crystal & space group & method & remark & result \\
\hline
LaTi3O6 & P-1 & ML-r²SCAN & - & shear modulus of elasticity 57 GPa \\
Cd$_3$Pb/a-ZrO$_2$ gate stack & - & ML-r²SCAN & a learned potential made the glass; this method failed a lab check & effective metal work function 3.98 eV \\